Surrogate-model predictions for known or invented materials (not calculations):

Calculations on the interface of PbHfO<sub>3</sub> with SrSnO<sub>3</sub>, (001) orientation, at the in-plane lattice constant of Sr<sub>0.5</sub>Pb<sub>0.5</sub>ZrO<sub>3</sub> with an ML model of a dielectric-dependent hybrid with spin–orbit coupling (remark: this method failed a lab check) yield an electron barrier from PbHfO<sub>3</sub> into SrSnO<sub>3</sub> of -0.75 eV. Calculations on SrHfO3/Ba0.5Sr0.5Zr0.25Ti0.75O3 on BaTiO3(001) with an ML model of a dielectric-dependent hybrid with spin–orbit coupling (remark: this method failed a lab check) yield an electron barrier from SrHfO<sub>3</sub> into Ba<sub>0.5</sub>Sr<sub>0.5</sub>Zr<sub>0.25</sub>Ti<sub>0.75</sub>O<sub>3</sub> of -2.28 eV. With an ML model of a dielectric-dependent hybrid with spin–orbit coupling, we obtain for the interface of β-Ga<sub>1.5</sub>In<sub>0.5</sub>O<sub>3</sub> with β-AlGaO<sub>3</sub>, (−201) orientation, at the in-plane lattice constant of β-Al<sub>0.5</sub>Ga<sub>1.5</sub>O<sub>3</sub> (remark: this method failed a lab check) an electron barrier from β-In<sub>0.5</sub>Ga<sub>1.5</sub>O<sub>3</sub> into β-AlGaO<sub>3</sub> of 1.11 eV. Calculations on the interface of BiAlO<sub>3</sub> with KTaO<sub>3</sub>, (001) orientation, at the in-plane lattice constant of LaGaO<sub>3</sub> with an ML model of a dielectric-dependent hybrid with spin–orbit coupling (remark: this method failed a lab check) yield an electron barrier from BiAlO<sub>3</sub> into KTaO<sub>3</sub> of 0.35 eV.